Predictions of a model fitted to DFT for real and hypothetical materials:

| Compound | Method | Interfacial dipole energy [eV] |
|---|---|---|
| InP (110)/Si2CN4 (100) stack | ML-r2SCAN+rVV10 | -0.67 |
| rhombohedral Al2O3 (0001)/RbSmS2 (0001) stack | ML-r2SCAN+rVV10 | 2.36 |